Surrogate-model predictions

Crystal; Functional; Remark; Work of separation [J/m²]
Fm-3m Pd(111) on Cmce KO(111); ML-estimated r²SCAN+rVV10; this method failed a lab check: work of separation; 0.6
SrO (100) (Fm-3m) on top of IrAs3 (100) (Im-3); ML-estimated r²SCAN+rVV10; -; 0.7